* RbTeF3 (P21/c), (001) surface, from the bulk band edges: ML-r2SCAN ionisation energy 5.56 eV
* LiSb2(PO4)3 (P21/c): ML-r2SCAN+rVV10 bulk modulus 56 GPa
* monoclinic Ba2Y2O5 (C2/m, no. 12): ML-r2SCAN (remark: without LO-TO splitting) ω_max(Γ) 534 cm-1
* tetragonal ScPt2Ag (P4/mmm, no. 123), point defect V_Sc⁰, Sc-rich: ML-r2SCAN ΔEf 4.02 eV
* double-layer Sr2CuO2Br2: ML-r2SCAN+rVV10 (remark: this method failed a lab check) work of adhesion 0.297 J/m²
* monoclinic AlV3O9 (P21/c, no. 14): ML-r2SCAN low-frequency dielectric constant 8.3
* rhombohedral Hf2TaSi2Mo (R3m, no. 160): ML-r2SCAN modulus of rigidity 102 GPa
* rhombohedral Sr2CaBaIr (R-3m, no. 166): ML-r2SCAN plasma energy ħω_p 2.55 eV
* rhombohedral MoAl5 (R3m, no. 160), (11-20) face: ML-r2SCAN work function φ 4.25 eV
* monoclinic Ti2(SO4)(OH)2 (C2/c, no. 15): ML-r2SCAN+U effective hole mass 4.1 m_0
* monoclinic CdGaBiSe (Cm, no. 8): ML-r2SCAN plasma energy ħω_p 0.76 eV
* hexagonal SrAl(BO3)F2 (P-62c, no. 190), (10-12) face, from the bulk band edges: ML-HSE06 ionisation energy 9.06 eV
* KTa0.75Nb0.25O3–PbSnO3 heterointerface, coherently strained to (001)-oriented GdScO3: an ML model of a dielectric-dependent hybrid with spin–orbit coupling (remark: this method failed a lab check) VBO (first layer relative to the second layer) -0.58 eV
* amorphous Si0.52Ta0.3Hf0.18O2.15: ML-r2SCAN+rVV10 (remark: a learned potential made the glass) Young's modulus E 74 GPa
* cubic Sc2Sn2O7 (Fd-3m, no. 227), point defect Sn_Sc, in the growth that favours it most: ML-r2SCAN with HSE06 band edges (remark: further charges may be stable) formation energy ΔEf with the Fermi level at the center of the bandgap 0.63 eV
* monoclinic Li7Ni5O12 (C2, no. 5): ML-r2SCAN+U enthalpy of formation -1.55 eV/atom
* rock-salt LiF (100) deposited on tetragonal BaHfN2 (001): ML-r2SCAN+rVV10 with HSE06 band edges VBO (film relative to the substrate) -5.72 eV
* cubic antimony (Im-3m, no. 229), isolated Ru impurity: ML-r2SCAN solution energy E_sol (elemental solute reference) 0.46 eV
* ReO3 on Ga2AsP(110): ML-r2SCAN with HSE06 band edges (remark: this method failed a lab check) Schottky barrier height for electrons 1.17 eV
* hexagonal niobium phosphide (P-6m2, no. 187): ML-r2SCAN modulus of rigidity 120 GPa
* triclinic SrZn2B2Se2S4 (P1, no. 1), point defect S_i: ML-HSE06 (remark: further charges may be stable) charge-state transition level (0/−) referenced to the VBM 2.16 eV
* amorphous Sb0.64Zr0.14Y0.12S0.1: ML-r2SCAN with HSE06's shift (remark: a learned potential made the glass; this method failed a lab check) predicted Tauc band gap 1.09 eV
* cubic ScPtSb (110) deposited on rhombohedral InSe (0001): ML-r2SCAN+rVV10 with HSE06 band edges VBO (film relative to the substrate) 1.35 eV
* tetragonal La2Al2Sn (P4/mbm, no. 127): ML-r2SCAN bulk modulus 58 GPa